Values estimated by a neural network

amorphous Si30.7La4.2O59.9N5.2 by ML-HSE06 (remark: a learned potential made the glass) => estimated energy gap including band tails 5.0 eV